Machine-learning estimates, not calculations

Compound & Theory & Remark & Result \\
\hline
C(0001) (P6$_3$/mmc) on a ThSe$_2$(001) (Pnma) substrate & ML-r2SCAN+rVV10 & this method failed a lab check: work of separation & work of interfacial separation 0.33 J m⁻² \\
W(110) (Im$\bar{3}$m) on a FeSn(0001) (P6/mmm) substrate & ML-r2SCAN+rVV10 & - & work of interfacial separation 4.71 J m⁻² \\
R-3 CaSnO3(01-12) on R-3m NaRhO2(0001) & ML-r2SCAN+rVV10 & - & work of interfacial separation 0.91 J m⁻² \\
Fm-3m ZrC(100) on P42/mnm ZnSb2O6(100) & ML-r2SCAN+rVV10 & this method failed a lab check: work of separation & work of interfacial separation 2.15 J m⁻² \\
Cmcm LaRh(010) on P-6m2 MoC(10-10) & ML-r2SCAN+rVV10 & - & work of interfacial separation 3.32 J m⁻² \\
Rh(100) (Fm$\bar{3}$m) on a PdCu$_3$(110) (Pm$\bar{3}$m) substrate & ML-r2SCAN+rVV10 & - & work of interfacial separation 4.29 J m⁻² \\
Pt$_2$Ge$_3$(100) (Pnma) on a TaN(10$\bar{1}$0) (P$\bar{6}$2m) substrate & ML-r2SCAN+rVV10 & - & work of interfacial separation 3.2 J m⁻² \\
I4/mmm BaO2(001) on Cmc21 Al4CO4(110) & ML-r2SCAN+rVV10 & - & work of interfacial separation 0.66 J m⁻² \\
MgAu(100) (Pm$\bar{3}$m) on a Sb$_2$S$_3$(100) (Pnma) substrate & ML-r2SCAN+rVV10 & this method failed a lab check: work of separation & work of interfacial separation 1.67 J m⁻² \\
Ni$_2$In$_3$(0001) (P$\bar{3}$m1) on an In$_6$S$_7$(001) (P2$_1$/m) substrate & ML-r2SCAN+rVV10 & this method failed a lab check: work of separation & work of interfacial separation 1.11 J m⁻² \\
BaNb$_4$O$_6$(001) (P4/mmm) on a CaO$_2$(001) (I4/mmm) substrate & ML-r2SCAN+rVV10 & this method failed a lab check: work of separation & work of interfacial separation 1.6 J m⁻² \\
Os(0001) on top of W5Si3-type Mo$_5$Si$_3$(101) & ML-r2SCAN+rVV10 & this method has passed no lab check, and failed one on pairs that react & work of separation (WoS) 5.31 J m⁻² \\
Ce(001) on SrHfO3(001) (orthorhombic perovskite structure) & ML-r2SCAN+rVV10 & this method failed a lab check: a work of adhesion's change between two substrates & work of separation (WoS) 1.8 J m⁻² \\
TmMg(110) (Pm$\bar{3}$m) on a Mg$_2$Sn(110) (Fm$\bar{3}$m) substrate & ML-r2SCAN+rVV10 & this method failed a lab check: work of separation & work of interfacial separation 1.69 J m⁻² \\
CaAg(001) (Cmcm) on a Sb$_2$Te$_2$Se(0001) (R$\bar{3}$m) substrate & ML-r2SCAN+rVV10 & this method failed a lab check: work of separation & work of interfacial separation 1.35 J m⁻² \\
Sr(001) on top of MnP-type PtSi(011) & ML-r2SCAN+rVV10 & this method has passed no lab check, and failed one on pairs that react & work of separation (WoS) 2.19 J m⁻² \\